Formula	Space group	Case	Functional	Result
brownmillerite Sr2Co2O5	Ima2	temp. 300 K	ML-r2SCAN+U	lattice thermal conductivity without isotope scattering 2.39 W/(m K)
Ba2Y2S5	P-1	temp. 300 K	ML-r2SCAN+rVV10	lattice thermal conductivity without isotope scattering 2.38 W/(m K)
Zn7Fe22O40	P-4m2	at 300 K	ML-r2SCAN+U	lattice thermal conductivity without isotope scattering 13.1 W/(m K)
Zn3SrO4	P2_1/m	temp. 300 K	ML-r2SCAN	lattice thermal conductivity without isotope scattering 4.7 W/(m K)
Ba2AuInO4	P4/mmm	at 300 K	ML-r2SCAN	lattice thermal conductivity without isotope scattering 2.43 W/(m K)
CdBe2Te3	Cc	-	ML-r2SCAN+rVV10	average lattice thermal conductivity κL at room temperature without isotope scattering (Boltzmann transport equation, r2SCAN) 8.1 W/(m K)
YLuAl8Ga2O18	C2	temp. 300 K	ML-r2SCAN	lattice thermal conductivity without isotope scattering 5.6 W/(m K)
TmLiO2	R32	-	ML-r2SCAN	average lattice thermal conductivity κL at room temperature without isotope scattering (Boltzmann transport equation, r2SCAN) 5.0 W/(m K)